Estimates for ideal, clean interfaces

Within ML-r²SCAN+rVV10, Pmmn Cu3Ge(001) on P21/c Co2Al9(101) is found to have a work of separation of 2.7 J/m².